# Neural-network predictions for known or invented materials

(10$\bar{1}$)-oriented Fe$_{4}$Al$_{3}$Mn$_{2}$Si$_{2}$Ge surface (P2$_{1}$) by ML-RPBE => ΔE_O (RPBE) -0.93 eV
In$_{0.375}$Al$_{0.625}$As$_{0.875}$P$_{0.125}$/Al$_{0.6875}$Ga$_{0.3125}$As$_{0.4375}$P$_{0.5625}$, coherently strained to (001)-oriented GaAs by ML-HSE06 + spin-orbit coupling (remark: this method failed a lab check) => valence band lineup (In$_{0.375}$Al$_{0.625}$As$_{0.875}$P$_{0.125}$ measured from Al$_{0.6875}$Ga$_{0.3125}$As$_{0.4375}$P$_{0.5625}$) 0.31 eV
PbSnO$_{3}$/NaSbO$_{3}$, coherently strained to (001)-oriented Ba$_{0.5}$Pb$_{0.5}$TiO$_{3}$ by an ML model of a dielectric-dependent hybrid + spin-orbit coupling (remark: this method failed a lab check) => conduction band lineup (NaSbO$_{3}$ measured from PbSnO$_{3}$) -1.44 eV
BaFe$_{2}$P$_{4}$O$_{14}$ (P$\bar{1}$) by ML-r2SCAN+U and HSE06 => static ε$_{r}$ 9.2
Rb2Ag4Se3 (C2/m) by ML-r²SCAN => hole effective mass 0.44 m0
amorphous zinc germanium tungsten oxide (Ge/(Zn+Ge+W) = 0.26, W/(Zn+Ge+W) = 0.07) by ML-r²SCAN (remark: a learned potential made the glass) => static dielectric constant 11.8
Li(TeO3)F (P-1), at 300 K by ML-r2SCAN+U => k$_{L}$ (no isotope scattering) 4.7 W/(m K)
NiBa$_{4}$Se$_{3}$ (I4/mmm), neutral Ba vacancy, Ba-rich by ML-r2SCAN+rVV10 => E$_{form}$ 3.39 eV
potassium tellurite (C2/m) by ML-r2SCAN+rVV10 => electron band mass 1.50 m0
Pa$_{6}$Y$_{4}$Ba$_{3}$S$_{6}$O$_{42}$ (Cmcm) by ML-r²SCAN (remark: without LO-TO splitting) => highest phonon wavenumber at q = 0 (without LO–TO splitting) 1103 cm^-1
chalcopyrite-type zinc tin antimonide, Sb interstitial, in the growth limit that most favours this defect by ML-r2SCAN+rVV10 with HSE06 band edges (remark: further charges may be stable) => defect formation energy E^f for a mid-gap Fermi level 2.66 eV
Ba2CaMn3O9 (P42/m) by ML-r²SCAN => E$_{f}$ -2.57 eV atom⁻¹